Values estimated by a neural network:

SrCaMg2Ga4 in R-3m | ML-DFT (r2SCAN) | predicted band gap Eg 0.00 eV
(001) Pt₉As₂ surface in Pnma | ML-DFT (r2SCAN) | work function 5.20 eV
a-Nb-P-O-N (cation ratio Nb:P = 82:18, N/(N+O) = 0.22) | ML-DFT (r2SCAN) (remark: a learned potential made the glass) | static relative permittivity εr 21.8
(011) Fr₂AgSbCl₆ surface in C2, from the bulk band edges | ML-r²SCAN+rVV10 | ionisation energy 5.21 eV
HfTa63N64 in Fm-3m | ML-DFT-PBEsol | resistivity ρ at 300 K 35.4 μΩ·cm
Ba₂IrGa₇ in P4̄m2 | ML-DFT (r2SCAN) | plasma energy ħω_p 4.01 eV
Bi2S6O21 in P-1 | ML-r²SCAN+rVV10 | me* 3.9 m_0
Ca₀.₅Pb₀.₅Zr₀.₅Sn₀.₅O₃/lead hafnate interface (substrate: SrZrO₃(001)) | an ML model of a dielectric-dependent hybrid + spin-orbit coupling (remark: this method failed a lab check) | valence-band offset (Ca₀.₅Pb₀.₅Zr₀.₅Sn₀.₅O₃ minus PbHfO₃) -0.04 eV
Cr2TaS5 in P21/m | ML-r²SCAN+rVV10 | predicted band gap Eg 0.00 eV
amorphous Te51Si45Y4 oxynitride with 19% N | ML-r²SCAN with HSE06's shift (remark: a learned potential made the glass; this method failed a lab check) | predicted Eg (Tauc) 3.36 eV
Sc2TiIn21Ni15 in P4/mbm | ML-DFT (r2SCAN) | plasma energy ħω_p 2.99 eV
Ag₂HgSiSe₂S₂ in Fmm2 | ML-hybrid DFT (HSE06) | predicted band gap Eg 1.14 eV
ScTiSi in R3̄ | ML-DFT (r2SCAN) | mean linear CTE at room temperature 8.6 ×10⁻⁶ K⁻¹
rhodium monoarsenide (RhAs) in Pm3̄m | ML-DFT (r2SCAN) | plasma energy ħω_p 5.32 eV
Th₉PaAl₃C₁₀ in I4/mmm | ML-r²SCAN+rVV10 | modulus of rigidity 80 GPa
Ca7MgCd10Se7S11 in P21/m | ML-DFT (r2SCAN) | modulus of rigidity 24.3 GPa
amorphous Al87Nb13 oxide | ML-r²SCAN+rVV10 (remark: a learned potential made the glass) | E 153 GPa
CuAu(101) on LaScO3(100) (orthorhombic perovskite structure) | ML-r²SCAN+rVV10 (remark: this method failed a lab check) | ideal work of separation (W_sep) 1.10 J/m2
copper magnesium tin sulfide (Cu₂MgSnS₄) in Pm | ML-r²SCAN+rVV10 | predicted band gap Eg 0.06 eV
a-Ge–Sb–Te (46 at.% Ge, 14 at.% Sb and 40 at.% Te) | ML-r²SCAN with HSE06's shift (remark: a learned potential made the glass; this method failed a lab check) | predicted Eg (Tauc) 0.33 eV
Hf₂MnIr in P4/mmm | ML-DFT (r2SCAN) | ΔHf -0.59 eV per atom
Ca₂MnAs₂ in Ibam, tungsten at the arsenic position (W_As) | ML-hybrid DFT (HSE06) (remark: further charges may be stable) | (+/0) level relative to the valence band maximum 0.43 eV
(121) V₄Ca₅Sn surface in P4/m | ML-DFT (r2SCAN) | H adsorption energy (r2SCAN) -0.96 eV
amorphous SiO2/HfO2 with an oxide layer of 50% C and 50% Yb | ML-DFT (r2SCAN) (remark: a learned potential made the glass; this method failed a lab check; the HfO2 is largely crystalline) | Vth shift -0.293 V